Calculated results with some random noise added

## TiO2 in I41/amd, diffusing Hf interstitials in charge state +4, anatase
approximate r2SCAN results
migration energy (in all three dimensions): 1.88 eV

## rutile GeO2, Co_i^+2, unpaired electrons: 1
approximate HSE06 results
remark: By the program's test, r2SCAN's top is a crossing of two electronic states, and not a smooth saddle; If the spin changes on the way, to 3 unpaired electrons, the barrier in r2SCAN could be as low as 0.66 eV; If the spin changes on the way, to 3 unpaired electrons, the barrier in HSE06 could be as low as 0.41 eV
migration energy (along [0 0 1]): 0.76 eV